Zr2Ta4VPtRh3 in P1, triclinic, neutral Rh vacancy, at the Rh-rich extreme
functional: ML-r2SCAN
defect formation energy: 3.29 eV

SnTe in P42/mmc, tetragonal, neutral Te vacancy, at the Te-rich extreme
functional: ML-r2SCAN
defect formation energy: 1.68 eV

CuMg2AlAs4 in Cm, monoclinic, neutral Cu vacancy, at the Cu-rich extreme
functional: ML-r2SCAN+rVV10
defect formation energy: 0.66 eV

Sr4Ir6O19 in I23, neutral O vacancy, O-rich
functional: ML-r2SCAN
defect formation energy: 1.37 eV

Bi2Sc4N3 in P-3m1, trigonal, neutral Sc vacancy, at the Sc-rich extreme
functional: ML-r2SCAN
defect formation energy: 4.84 eV

Ca2Au5Zn4 in Immm, orthorhombic, neutral Zn vacancy, at the Zn-rich extreme
functional: ML-r2SCAN
defect formation energy: 0.76 eV

ScTaNb2Tl2O12 in C2, monoclinic, neutral Tl vacancy, at the Tl-rich extreme
functional: ML-r2SCAN
defect formation energy: 5.50 eV

MoFe4Al3 in P4/mmm, tetragonal, neutral Fe vacancy, at the Fe-rich extreme
functional: ML-r2SCAN
defect formation energy: 0.91 eV

Hf3GaC in Pm-3m, cubic, neutral C vacancy, at the C-rich extreme
functional: ML-r2SCAN
defect formation energy: 2.03 eV

AlZr3N2 in P63/mmc, hexagonal, neutral Al vacancy, at the Al-rich extreme
functional: ML-r2SCAN
defect formation energy: 3.29 eV

CaYAgS3 in Cmcm, neutral Y vacancy, Y-rich
functional: ML-r2SCAN+rVV10
defect formation energy: 8.56 eV

ZrAl6Si4O19 in Cm, monoclinic, neutral O vacancy, at the O-rich extreme
functional: ML-r2SCAN
defect formation energy: 6.03 eV

AgTaO3 in Pm-3m, neutral O vacancy, O-rich
functional: ML-r2SCAN
defect formation energy: 4.61 eV

CuSbS in Pnma, orthorhombic, neutral Cu vacancy, at the Cu-rich extreme
functional: ML-r2SCAN+rVV10
defect formation energy: 0.14 eV

BaTiC in F-43m, cubic, neutral C vacancy, at the C-rich extreme
functional: ML-r2SCAN
defect formation energy: 1.80 eV

Ti4CuMn in P4/mmm, tetragonal, neutral Cu vacancy, at the Cu-rich extreme
functional: ML-r2SCAN
defect formation energy: 1.34 eV

FeMg4 in I4/m, tetragonal, neutral Fe vacancy, at the Fe-rich extreme
functional: ML-r2SCAN
defect formation energy: 0.48 eV

TaVO5 in Aem2, orthorhombic, neutral O vacancy, at the O-rich extreme
functional: ML-r2SCAN
defect formation energy: 3.86 eV

KPb2MgZnV3O12 in Ibca, orthorhombic, neutral vanadium vacancy, at the V-rich extreme
functional: ML-r2SCAN+U
defect formation energy: 11.29 eV

CoMoTiO6 in P21212, orthorhombic, neutral Co vacancy, at the Co-rich extreme
functional: ML-r2SCAN+U+rVV10
defect formation energy: 4.40 eV

KLi3Th2O6 in C2/m, neutral O vacancy, O-rich
functional: ML-r2SCAN
defect formation energy: 6.81 eV

LaRh6Sb4 in P-6m2, neutral La vacancy, La-rich
functional: ML-r2SCAN+rVV10
defect formation energy: 4.00 eV

LaY7Mg3N10 in C2/m, neutral Y vacancy, Y-rich
functional: ML-r2SCAN
defect formation energy: 8.00 eV

La5Ca3 in Pbcm, orthorhombic, neutral La vacancy, at the La-rich extreme
functional: ML-r2SCAN
defect formation energy: 1.15 eV